At the ML-r2SCAN with hybrid band edges level, 1L-MoS2 covered by a-Nb0.9Al0.1O2.4 (remark: a learned potential made the glass; this method failed a lab check) shows an electron barrier of 0.43 eV.
At the ML-r²SCAN level, Ba3ScRhBi4 (#24) shows an estimated band gap of 0.00 eV.
At the ML-r²SCAN level, the (20-1) facet of Mg2Cu2ZrSe5 (#12) (from the bulk band edges) shows an ionization energy of 5.11 eV.
According to ML-r2SCAN+rVV10 with HSE06 band edges, monolayer MoSSe (Se side down) on NbSe2 (remark: this method failed a lab check) has an electron barrier of 1.73 eV.
At the ML-r2SCAN+D3 level, melt-quenched amorphous As–Sb–Se (7 at.% As, 6 at.% Sb and 87 at.% Se) (remark: a learned potential made the glass) shows a formation energy of 0.05 eV/atom.
At the ML-r2SCAN+rVV10 level, a two-layer TeI2 slab (remark: this method failed a lab check) shows a work of separation of 0.220 J/m².
At the ML-HSE06+D3 level, Cd2In3Ga5S12 (#82) shows an estimated band gap of 1.84 eV.
According to ML-r2SCAN+rVV10 with HSE06 band edges, a film of rhenium (0001) on antifluorite-structured sodium oxide (111) has an electron barrier of 2.60 eV.
At the ML-HSE06 with spin-orbit coupling where it matters, averaged at 300 K, over all directions level, Mg3N6Te2 (P-1) shows a mean hole mass in HSE06 of 1.07 mₑ.
At the ML-r2SCAN+U+rVV10 level, Mn3F8 (#9) shows a hole mass of 10.4 m_e.
According to ML-r2SCAN+rVV10 with HSE06 band edges, a face-centered cubic silver (100)/delafossite cuprous chromite (11-20) stack (remark: this method failed a lab check) has an electron barrier of 1.82 eV.
According to ML-r2SCAN+rVV10 with HSE06 band edges, monolayer MoS2 on ZrSiSe (remark: this method failed a lab check) has an electron barrier of 0.81 eV.
At the ML-r²SCAN level, Pd2TiLa (#47) shows a shear modulus of 26.5 GPa.
According to ML-r²SCAN, the (102) facet of Ag3AlS4 (#121) has a surface energy of 0.36 J/m².
According to ML-r²SCAN, Re-doped Al at 750 K has a free energy of segregation to grain boundaries of -0.29 eV.
According to ML-r2SCAN+rVV10 with HSE06 band edges, Cmc21 Rb2S3(010) on I-4 Cu2ZnSnS4(001) has a valence offset (film less substrate) of -0.31 eV.
According to ML-r²SCAN, AlGeH3CO3 (#148) has an electronic permittivity of 2.62.
At the ML-r²SCAN level, the (016) facet of AuHfO3 (#47) shows a work function of 5.90 eV.
At the ML-r2SCAN+rVV10 level, I41/amd HfSiO4(110) on I4/mmm Bi2O2Te(103) (remark: this method failed a lab check) shows a work of separation of 0.71 J/m².
According to ML-r²SCAN, InAl3(BO3)4 (#98) has a hole mass of 6.5 m_e.
According to ML-r2SCAN+rVV10, amorphous In53Ga30Zn17 oxide (remark: a learned potential made the glass) has a Young's modulus of 107 GPa.
According to ML-r²SCAN, sodium chromium disulfide (#166) (temperature: 300 K) has an isotopically pure lattice thermal conductivity of 9.5 W/(m K).
According to ML-HSE, the (10-1) surface of BaV(O2)2 (C2/m) (from the bulk band edges) has an ionization energy of 7.40 eV.
At the ML-r2SCAN+rVV10 level, Zn9Cd3Se4S8 (#1) shows a bulk modulus of 69 GPa.
At the ML-r2SCAN+rVV10 level, the (151) facet of Sr6RhPt (#38) shows a work function of 2.63 eV.
According to ML-r²SCAN, Ti2NbSN2 (C2/c) has a shear modulus of 118 GPa.
At the ML-r²SCAN level, Zr2Si3PRu2 (P-1) shows a phonon-limited resistivity at 300 K of 57 μΩ cm.
At the ML-r²SCAN level, the (11-22) surface of LiLuMg2Cd4Te8 (P3m1) shows a surface energy of 0.38 J/m².
At the ML-r²SCAN level, a-Fe–Nb–Ti–B (77 at.% Fe, 6 at.% Nb, 5 at.% Ti and 12 at.% B) (remark: a learned potential made the glass) shows a density of 7.40 g/cm³.
At the ML-r²SCAN level, crystalline HfZr on top of a-Al2O3 (remark: a learned potential made the glass; this method failed a lab check) shows an effective work function of 3.63 eV.
According to ML-r²SCAN, RaB2O4 (#88) has a mean linear thermal expansion at 300 K of 9.8 ppm/K.
At the ML-r²SCAN level, TlCuPu2S4 (Cmcm) shows a bulk modulus of 52 GPa.